formula; theory; specific interfacial energy [J/m^2]
YSe deposited on β-Ga2O3(010); ML-r2SCAN; -1.8